Output of a DFT surrogate for known or invented materials (not first-principles results)

amorphous Ti49Ta45Bi6 oxide
functional: ML-r2SCAN+rVV10
remark: a learned potential made the glass
mean coordination of the cations: 5.65

monoclinic SrSiO₃ (11-1)/cubic PbSe (100) junction
functional: ML-r2SCAN+rVV10
interface dipole: -0.42 eV

BaLaFe₃Te₇ (#35)
functional: ML-r2SCAN+U
estimated least direct gap: 0.79 eV

TiFeBe₂ (#225)
functional: ML-DFT (r2SCAN)
cohesive energy: 4.27 eV/atom

Ag₃TiGa₃O₁₁ (#145)
functional: ML-r2SCAN+U
Young's modulus: 176 GPa

InₓGa₁₋ₓSb (x = 0.3125)–In₀.₉₃₇₅Ga₀.₀₆₂₅As₀.₁₈₇₅P₀.₈₁₂₅ heterointerface on In₀.₅Ga₀.₅As(001)
functional: ML-HSE06+SOC
estimated second layer's gap: 1.17 eV

ordered Cs₀.₅Li₀.₅AgCl₂ (#121)
functional: ML-r2SCAN+rVV10
formation energy with spin-orbit coupling: -1.40 eV/atom

CsMgInS₃ (#63)
functional: ML-DFT (r2SCAN)
electronic polarisability: 20.1 Å³ per formula unit

Ir2Cd3H12 (P1)
functional: ML-r2SCAN+SOC
conduction spin splitting coefficient α: 0.1659 eV Å

RhCu₄ (#87)
functional: ML-DFT (r2SCAN)
elastic constant (C44): 100.0 GPa

Sn₃N₄ (#44)
functional: ML-DFT (r2SCAN)
Debye temperature of the mean phonon frequency: 741 K

MgPd3S4 (I4/mmm)
functional: ML-DFT (r2SCAN)
cohesive energy: 3.84 eV/atom

NaPuSnO₅ (#15)
functional: ML-r2SCAN+U
distance to the next valence band of its spin: 0.086 eV

La₄NTeBa₂ (#63)
functional: ML-r2SCAN+rVV10
resistivity times mean free path along best axis: 30.7 ×10⁻¹⁶ Ω m²

La₄SiNi₅Sn₁₃ (#148)
functional: ML-DFT (r2SCAN)
reflectance (650 nm): 59.1 %

La₅Cu₂Bi₄N₈F₅ (#71), at 300 kelvin
functional: ML-DFT (r2SCAN)
lattice thermal conductivity (c): 1.05 W/(m K)

Mg₃V₂O₈ (#64), neutral vacant O site, O-rich
functional: ML-DFT (r2SCAN)
change of net moment: 0.01 μB

SrMgAgZn2 (Imm2)
functional: ML-DFT (r2SCAN)
mean sound speed: 1.98 km/s

kesterite Ag₂ZnSnTe₄, Zn-site Li
functional: ML-r2SCAN+rVV10 with HSE06 band edges
remark: further charges may be stable
transition level below conduction band (0/-1): 0.86 eV

Mg₆CrS₈ (#225)
functional: ML-DFT (r2SCAN)
remark: probably metallic, and in good metals electrons carry most of the heat
minimum lattice thermal conductivity: 1.02 W/(m K)

BaAlSi₅O₂N₇ (#1)
functional: ML-DFT (r2SCAN)
largest thickness coupling k2: 3.57 %

Rb₄HICl₂ (#10)
functional: ML-r2SCAN+rVV10 shifted to the HSE06 gap
birefringence at long wavelengths: 0.0072

Zr₂VAuN (#123)
functional: ML-DFT (r2SCAN)
transverse sound speed: 3.20 km/s

tetragonal PbClF (001) on tetragonal Rb₂HgO₂ (001), fit 2
functional: ML-r2SCAN+rVV10 with HSE06 band edges
conduction offset (film less substrate): -2.81 eV